Estimated by a model fitted to DFT

Crystal	Space group	Case	Theory	Remark	Result
zinc-blende InP	-	one Nb atom in place of a host In atom adjacent to interstitial Co	ML-estimated HSE06	shallow levels aren't counted	depth of the +3/+2 level below the CBM 1.06 eV
α-Al2O3	-	W_Al-Cu_i complex	surrogate HSE06	shallow levels aren't counted	+3/+2 level relative to the VBM 2.87 eV
zinc-blende BAs	-	Ti substituting for B beside Si replacing a B atom	estimated HSE06	shallow levels aren't counted	transition level above valence band (+1/0) 1.75 eV
4H-SiC	-	nearest-neighbor pair of Ti in place of one Si atom and substitutional Cl on the C sublattice	ML-estimated HSE06	-	binding energy (positive if they attract) (Cl_C(+3) + Ti_Si(0) → Cl_C–Ti_Si(+3)) 0.95 eV
rock-salt MgO	-	Ga on O's site next to Sb on Mg's site	surrogate HSE06	shallow levels aren't counted	(+2/+1) level measured from the valence band maximum 3.45 eV
monoclinic ZrO2	-	Cd in place of one Zr atom paired with a La_Zr substitution	surrogate HSE06	shallow levels aren't counted	-1/-3 level relative to the VBM 1.67 eV
HfZrO4	Pc	substitutional beryllium on the zirconium sublattice paired with substitutional indium on the zirconium sublattice, an ordered alloy	estimated HSE06	shallow levels aren't counted	transition level above valence band (-1/-3) 1.76 eV
β-Ga2O3	-	nearest-neighbor pair of a Nb_Ga substitution and Li on the Ga site	surrogate HSE06	shallow levels aren't counted	transition level below conduction band (+1/0) 3.3 eV